Rough figures, taken from calculations and perturbed at random.

If approximate HSE06+SOC is used for AlAs0.375P0.625/In0.5Al0.5P on GaAs(001), the resulting valence band offset (AlAs₀.₃₇₅P₀.₆₂₅ relative to In₀.₅Al₀.₅P) is 0.03 eV.
Question: For an interstitial hydrogen atom at the interface of Al₀.₂₅Ga₀.₇₅N grown on (0001)-oriented GaN (2.85×10¹⁴ cm⁻²), what is the band offset shift (Al₀.₂₅Ga₀.₇₅N − GaN) in approximate DFT-r2SCAN? Answer: about -0.1 eV.
At the approximate DFT-HSE06 level, the association energy (neutral pair from neutral constituents, isolated defects minus complex) for Sc on Ga's site next to interstitial Ga in wurtzite GaN (P63mc) (remark: the host may rearrange around Sc_Ga–Ga_i(0)) is 0.39 eV.
In approximate DFT-r2SCAN, the segregation energy from bulk Ge associated with substitutional B on the Ge site at the GaAs/Ge(001) interface (1.55×10¹⁴ cm⁻²) is about -0.10 eV.
The table lists the approximate r2SCAN+rVV10 with HSE06 band edges valence band offset (BiTeCl relative to WSi₂N₄) for a bilayer with WSi₂N₄ on top of BiTeCl (remark: unreliable, as it has next to no gap; this method failed a lab check: barrier for holes) as about -1.5 eV.
Method: approximate r2SCAN with HSE06 band edges; property: p-SBH; structure: Si(001) with a Hf₅Si₃ overlayer, with interfacial Bi (remark: this method failed its lab check); value: about 1.13 eV.
Checked the approximate HSE06+SOC valence band offset (In₀.₄₃₇₅Ga₀.₅₆₂₅As₀.₀₆₂₅P₀.₉₃₇₅ relative to In₀.₆₂₅Ga₀.₃₇₅P) for the junction between In₀.₄₃₇₅Ga₀.₅₆₂₅As₀.₀₆₂₅P₀.₉₃₇₅ and InₓGa₁₋ₓP (x = 0.625) on GaAs(001) and got about 0.19 eV.
We consider a bilayer with LaOCl on top of PbI₂ (remark: this method failed a lab check: barrier for holes), for which the approximate r2SCAN+rVV10 with HSE06 band edges valence band offset (PbI₂ relative to LaOCl) is 1.22 eV.
When diffusion of the Sn_Ga-V_Ga complex in hexagonal gallium(III) nitride (GaN) (P6₃mc, wurtzite, doubly negative) is treated with approximate DFT-HSE06, the highest TS energy among impurity hops is about 1.64 eV.
For the (C_N + C_N) complex in β-silicon nitride (P6₃/m), the approximate DFT-HSE06 (0/-2) CTL below the CBM is about 2.4 eV.
We report the approximate DFT-HSE06 association energy (neutral pair from neutral constituents, isolated defects minus complex) for the (O_N + P_Si) complex in β-silicon nitride (P6₃/m) (remark: the host may rearrange around O_N(0)) as 3.62 eV.
Approximate r2SCAN+rVV10 with HSE06 band edges puts the conduction band offset (Ge₂Sb₂Te₅ relative to Te) for a trigonal Ge₂Sb₂Te₅(0001)/trigonal Te(101̄0) junction at 0.2 eV.
We consider Cl migration by the vacancy mechanism in SnO (P4/nmm, tetragonal, on O's site, paired with a vacancy of O, charge +3) (remark: The lowest form's or the saddle's largest moves, in the smaller cell and then in HSE06, add up to over 0.8 Å, so HSE06's value is less sure), for which the approximate DFT-HSE06 E_mig within the (0 0 1) plane is about 0.7 eV.
